| compound | symmetry | case | functional | remark | result |
|---|---|---|---|---|---|
| BL SeO2 | - | - | ML-r²SCAN+rVV10 | this method failed a lab check | separation work 0.340 J m⁻² |
| amorphous W34Pd34Pb32 oxide | - | - | ML-r²SCAN+rVV10 | a learned potential made the glass | density ρ 7.12 g/cm^3 |
| Rb2TlGaSn4 | Cc | - | ML-r²SCAN | - | hole effective mass m_p* 0.36 mₑ |
| BH15C11BrCl | Cmcm, #63 | - | ML-HSE | - | estimated band gap E_g 4.67 eV |
| HfSb4Mo3Ru6 | Cm, #8 | paired Sb-on-Hf and Hf-on-Sb antisites, charge: 0 | ML-r²SCAN | - | close anti-site pair energy 0.98 eV |
| P-6m2 WC(10-10) on Cmcm ZrSi2(001) | - | - | ML-r²SCAN+rVV10 | this method failed a lab check | interface separation energy 3.46 J m⁻² |
| WV2Ti2O12 | Pbcn, #60 | (100) surface | ML-r²SCAN | - | E_vac − E_VBM 8.46 eV |
| Fe2MgGa | Immm | - | ML-r²SCAN | - | bulk elastic modulus 100 GPa |
| C14H20O3S | C2, #5 | - | ML-r²SCAN+rVV10 | - | rigidity modulus 5.1 GPa |
| Ce(001) on Pb-ended PbTiO3(100) (tetragonal perovskite structure) | - | - | ML-r²SCAN+rVV10 | this method failed a lab check | work of interfacial separation per unit area 1.37 J m⁻² |
| BaWSe4 | I41/acd | (100) surface | ML-r²SCAN+rVV10 | - | specific surface energy 0.26 J m⁻² |
| C9H13Cl2N3O4PtS | P-1 | - | ML-r²SCAN+rVV10 | - | hole effective mass m_p* 11.6 mₑ |